ML estimates for possibly hypothetical materials.

[ML-r²SCAN+rVV10 with HSE06 band edges] Ia-3 Mg3P2(110) on Pca21 Bi2MoO6(100), fit 2: Ev(Mg3P2) - Ev(Bi2MoO6) = 2.05 eV
[ML-r²SCAN+rVV10 with HSE06 band edges] P-4m2 AlGaAs2(112) [zincblende (110)] on Fm-3m HfO2(110): Ev(AlGaAs2) - Ev(HfO2) = 3.58 eV
[ML-r²SCAN+rVV10 with HSE06 band edges] monoclinic ScNbO4(110)/cubic MgSc2S4(100) interface: Ev(ScNbO4) - Ev(MgSc2S4) = -2.10 eV
[ML-r²SCAN+rVV10 with HSE06 band edges] R-3m KLaO2(0001) on Fm-3m LaP(100): Ev(KLaO2) - Ev(LaP) = -0.02 eV
[ML-r²SCAN+rVV10 with HSE06 band edges] P63mc InN(11-20) on C2/m AlNbO4(001), fit 2: Ev(InN) - Ev(AlNbO4) = 2.21 eV
[ML-r²SCAN+rVV10 with HSE06 band edges] tetragonal Cs2HgO2(101)/cubic CdTe(110) interface: Ev(Cs2HgO2) - Ev(CdTe) = 0.43 eV
[ML-r²SCAN+rVV10 with HSE06 band edges] P41212 TeO2(101) on Pnma BaCO3(001): Ev(TeO2) - Ev(BaCO3) = -0.36 eV
[ML-r²SCAN+rVV10 with HSE06 band edges] cubic TlBr(110)/cubic GaP(100) interface: Ev(TlBr) - Ev(GaP) = -1.09 eV
[ML-r²SCAN+rVV10 with HSE06 band edges] P-3m1 PtS2(0001) on P-43m Cu3NbSe4(100): Ev(PtS2) - Ev(Cu3NbSe4) = -0.30 eV
[ML-r²SCAN+rVV10 with HSE06 band edges] orthorhombic LaGaO3(001)/cubic BN(100) interface: Ev(LaGaO3) - Ev(BN) = -2.34 eV
[ML-r²SCAN+rVV10 with HSE06 band edges] orthorhombic Cu2ZnSiS4(010)/rhombohedral Bi2GeTe4(0001) interface: Ev(Cu2ZnSiS4) - Ev(Bi2GeTe4) = -0.62 eV
[ML-r²SCAN+rVV10 with HSE06 band edges] trigonal PtS2(0001)/trigonal Er2O2Se(0001) interface (remark: 4f levels left out): Ev(PtS2) - Ev(Er2O2Se) = -0.70 eV
[ML-r²SCAN+rVV10 with HSE06 band edges] tetragonal In2S3(001)/tetragonal SnO(001) interface: Ev(In2S3) - Ev(SnO) = -1.56 eV
[ML-r²SCAN+rVV10 with HSE06 band edges] cubic SrTiO3(110)/orthorhombic KAs(001) interface: Ev(SrTiO3) - Ev(KAs) = -3.13 eV
[ML-r²SCAN+rVV10 with HSE06 band edges] orthorhombic Ba2ZnSb2(010)/rhombohedral AlF3(01-12) interface: Ev(Ba2ZnSb2) - Ev(AlF3) = 7.04 eV
[ML-r²SCAN+rVV10 with HSE06 band edges] cubic GaSb(110)/tetragonal BaTiO3(110) interface: Ev(GaSb) - Ev(BaTiO3) = 3.33 eV
[ML-r²SCAN+rVV10 with HSE06 band edges] cubic Ca3SnO(110)/trigonal BaSb2O6(10-11) interface: Ev(Ca3SnO) - Ev(BaSb2O6) = 4.91 eV
[ML-r²SCAN+rVV10 with HSE06 band edges] orthorhombic OsSb2(010)/cubic InP(110) interface: Ev(OsSb2) - Ev(InP) = 0.09 eV
[ML-r²SCAN+rVV10 with HSE06 band edges] monoclinic Ta2O5(110)/cubic Ca2Nb2O7(110) interface: Ev(Ta2O5) - Ev(Ca2Nb2O7) = -0.93 eV
[ML-r²SCAN+rVV10 with HSE06 band edges] trigonal SrMg2As2(0001)/trigonal CaMg2N2(10-11) interface: Ev(SrMg2As2) - Ev(CaMg2N2) = 0.52 eV
[ML-r²SCAN+rVV10 with HSE06 band edges] tetragonal BaZrN2(001)/GaSe(0001) (P-6m2) interface: Ev(BaZrN2) - Ev(GaSe) = 1.21 eV
[ML-r²SCAN+rVV10 with HSE06 band edges] tetragonal CuBS2(101)/hexagonal ZnO(10-10) interface: Ev(CuBS2) - Ev(ZnO) = 1.43 eV
[ML-r²SCAN+rVV10 with HSE06 band edges] orthorhombic SrTa2O6(101)/monoclinic Te2O5(10-1) interface: Ev(SrTa2O6) - Ev(Te2O5) = 0.26 eV
[ML-r²SCAN+rVV10 with HSE06 band edges] SiO2(100) (I-42d)/trigonal Li2ZrF6(10-11) interface: Ev(SiO2) - Ev(Li2ZrF6) = 1.60 eV